- CdZn2Se3 (space group Pnma): ML-r²SCAN electronic permittivity by r2SCAN 6.40